Learned estimates of DFT results for real and hypothetical materials.

monoclinic BeSb₂(001) slab (C2/c) / ML-r²SCAN / ionization potential 4.61 eV
tetragonal Ta₃Cu₂Au₂ (I4/mmm) / ML-r²SCAN / bulk modulus 189 GPa
monolayer Sb2Te3 on Sb(01-12) / ML-r2SCAN+rVV10 / unrelaxed work of separation 0.37 J/m²
cubic TaMnCo₂ (Fm3̄m) / ML-r²SCAN / formation energy -0.25 eV per atom